Surrogate-model predictions

## Fm-3m Pt(100) on P-3m1 Nd2O2S(0001)
ML-predicted r2SCAN+rVV10 results
remark: this method failed a lab check: work of separation
work of separation: 1.72 J/m²

## NbTe₂(201̄) (C2/m)/InGaSb₂(100) (P4̄m2) [zincblende (110)]
ML-predicted r2SCAN+rVV10 results
remark: this method failed a lab check: work of separation
work of separation: 0.31 J/m²

## Si(100) (Fd3̄m)/AcOCl(001) (P4/nmm)
ML-predicted r2SCAN+rVV10 results
work of separation: 0.49 J/m²

## P-3m1 Nd2O3(0001) on P63mc ZnS(0001)A
ML-predicted r2SCAN+rVV10 results
work of separation: 0.96 J/m²

## Pd₃Sn(100) (Pm3̄m)/MgO(100) (Fm3̄m)
ML-predicted r2SCAN+rVV10 results
remark: this method failed a lab check: work of separation
work of separation: 1.41 J/m²

## Ba₂SnO₄(001) (I4/mmm)/LaSeF(101̄0) (P6₃/mmc)
ML-predicted r2SCAN+rVV10 results
work of separation: 0.81 J/m²

## Fm-3m HfN(100) on F-43m ZnTe(110)
ML-predicted r2SCAN+rVV10 results
remark: this method failed a lab check: work of separation
work of separation: 1.09 J/m²

## RuAl(110) (Pm3̄m)/TbTe(100) (Fm3̄m)
ML-predicted r2SCAN+rVV10 results
work of separation: 2.1 J/m²

## ScB₁₂(111) (Fm3̄m)/Tm(101̄0) (P6₃/mmc)
ML-predicted r2SCAN+rVV10 results
work of separation: 4.79 J/m²

## WC(101̄0) (P6̄m2)/PrOCl(001) (P4/nmm)
ML-predicted r2SCAN+rVV10 results
remark: this method failed a lab check: work of separation
work of separation: 0.42 J/m²

## V(110)/rock salt-type VN(110)
ML-predicted r2SCAN+rVV10 results
remark: this method has passed no lab check, and failed one on pairs that react
work of separation: 5.3 J/m²

## Cu₃Al(001) (Pmmn)/SiO₂(101) (P4₁2₁2)
ML-predicted r2SCAN+rVV10 results
remark: this method failed a lab check: work of separation
work of separation: 2.1 J/m²

## NbB₂(0001) (P6/mmm)/FeP₂(101) (Pnnm)
ML-predicted r2SCAN+rVV10 results
remark: this method failed a lab check: work of separation
work of separation: 4.61 J/m²

## Ca(001)/B-ended CuAl2-type Ta₂B(001)
ML-predicted r2SCAN+rVV10 results
remark: this method has passed no lab check, and failed one on pairs that react
work of separation: 2.33 J/m²

## PtGe₂(010) (Pnnm)/Pt(111) (Fm3̄m)
ML-predicted r2SCAN+rVV10 results
work of separation: 3.32 J/m²

## Pd₂₀Te₇(112̄0) (R3̄)/NiTe₂(0001) (P3̄m1)
ML-predicted r2SCAN+rVV10 results
work of separation: 1.34 J/m²

## Ga(010)/Ti-ended 211 MAX-type Ti₂SnC(0001)
ML-predicted r2SCAN+rVV10 results
remark: this method has passed no lab check, and failed one on pairs that react
work of separation: 3.58 J/m²

## AlSb(111)A (F4̄3m)/TlInTe₂(100) (I4/mcm)
ML-predicted r2SCAN+rVV10 results
work of separation: 0.5 J/m²

## GaP(111)A (F4̄3m)/Ge(111) (Fd3̄m)
ML-predicted r2SCAN+rVV10 results
work of separation: 1.8 J/m²

## ScAlN₂(010) (Pmc2₁) [wurtzite (10-10)]/CsBr(110) (Pm3̄m)
ML-predicted r2SCAN+rVV10 results
work of separation: 0.6 J/m²

## Ru(0001) on Ni2Si(100) (Co2Si structure)
ML-predicted r2SCAN+rVV10 results
remark: this method has passed no lab check, and failed one on pairs that react
work of separation: 4.38 J/m²

## ScS(100) (Fm3̄m)/Nb₃Sn(100) (Pm3̄n)
ML-predicted r2SCAN+rVV10 results
work of separation: 1.95 J/m²

## Cu(001)/matlockite-type LaOBr(001)
ML-predicted r2SCAN+rVV10 results
remark: this method failed a lab check: a work of adhesion's change between two substrates
work of separation: 0.45 J/m²

## Fm-3m PaN(100) on I4/mcm BaTe2(101)
ML-predicted r2SCAN+rVV10 results
remark: this method failed a lab check: work of separation
work of separation: 1.55 J/m²

## P4/nmm CuMnAs(100) on Im-3m Cs(100)
ML-predicted r2SCAN+rVV10 results
work of separation: 0.72 J/m²

## BaMg₂Sb₂(0001) (P3̄m1)/Ga₂O₃(0001) (R3̄c)
ML-predicted r2SCAN+rVV10 results
work of separation: 2.38 J/m²

## CrB(021) (Cmcm)/Ag(110) (Fm3̄m)
ML-predicted r2SCAN+rVV10 results
work of separation: 2.41 J/m²

## CuPd(110)/andalusite-type Al₂SiO₅(001)
ML-predicted r2SCAN+rVV10 results
remark: this method failed a lab check: a work of adhesion's change between two substrates
work of separation: 0.91 J/m²

## Ti₂C(111) (Fd3̄m)/Pb₃O₄(110) (Pbam)
ML-predicted r2SCAN+rVV10 results
remark: this method failed a lab check: work of separation
work of separation: 5.38 J/m²

## PbTiO₃(100) (P4mm)/CaO(100) (Fm3̄m)
ML-predicted r2SCAN+rVV10 results
work of separation: 1.08 J/m²

## V(110)/TiO₂(101) (rutile type)
ML-predicted r2SCAN+rVV10 results
remark: this method failed a lab check: a work of adhesion's change between two substrates
work of separation: 3.19 J/m²

## YZn(110) (Pm3̄m)/RbGeI₃(110) (Pm3̄m)
ML-predicted r2SCAN+rVV10 results
remark: this method failed a lab check: work of separation
work of separation: 1.69 J/m²